Estimated by a model fitted to DFT

crystal & theory & ideal work of separation (W$_{sep}$) [J/m²] \\
\hline
Pnma LaLuO3(001) on Pm-3m ScF3(110) & ML-predicted r²SCAN+rVV10 & 1.99 \\
Co$_{2}$FeSi(110) on top of ZrGe(110) & ML-predicted r²SCAN+rVV10 & 2.87 \\